Properties predicted by machine learning for real and hypothetical materials (not simulated directly)

[ML-r²SCAN+rVV10 with HSE06 band edges] AcCl3 (P63/m, hexagonal), Zr substitutional on Ac (remark: further charges may be stable): (0/-1) acceptor level above the valence band = 5.1 eV
[ML-hybrid DFT (HSE06)] AgCuHgSiS4 (I-4, tetragonal), Li substitutional on Hg (remark: further charges may be stable): (0/-1) acceptor level above the valence band = 0.1 eV
[ML-hybrid DFT (HSE06)] Hg3Ga2S6 (C2, monoclinic), missing S atom (remark: further charges may be stable): (0/-1) acceptor level above the valence band = 1.7 eV
[ML-hybrid DFT (HSE06)] Cu3Ga3Te4Se2 (C2, monoclinic), Mg substitutional on Ga (remark: further charges may be stable): (0/-1) acceptor level above the valence band = 0.0 eV
[ML-DD-RSH-CAM] GeS2 (Fdd2, orthorhombic), As substitutional on Ge (remark: further charges may be stable): (0/-1) acceptor level above the valence band = 2.7 eV
[ML-r²SCAN+rVV10 with HSE06 band edges] BiOCl (P4/nmm, tetragonal), Pb substitutional on Bi (remark: further charges may be stable): (0/-1) acceptor level above the valence band = 0.8 eV
[ML-hybrid DFT (HSE06)] Na2BeSnS4 (I-4, tetragonal), missing Sn atom (remark: further charges may be stable): (0/-1) acceptor level above the valence band = 2.4 eV
[ML-r²SCAN with HSE06 band edges] BaAgSeF (P4/nmm, tetragonal), Pr substitutional on Ba (remark: further charges may be stable; 4f levels left out): (0/-1) acceptor level above the valence band = 2.3 eV
[ML-hybrid DFT (HSE06)] Ca3Al2Ga6Sb10 (I-42m, tetragonal), Mg substitutional on Ga (remark: further charges may be stable): (0/-1) acceptor level above the valence band = 0.0 eV
[ML-r²SCAN+rVV10 with HSE06 band edges] Na4Ag2Pb3S6 (P-3m1, trigonal), Gd substitutional on Na (remark: further charges may be stable; 4f levels left out): (0/-1) acceptor level above the valence band = 1.8 eV
[ML-r²SCAN+rVV10 with HSE06 band edges] GaS (R-3m, rhombohedral), N substitutional on S (remark: further charges may be stable): (0/-1) acceptor level above the valence band = 0.5 eV
[ML-PBE0] Al2O3 (R-3c, rhombohedral), Fe substitutional on Al (remark: further charges may be stable): (0/-1) acceptor level above the valence band = 4.6 eV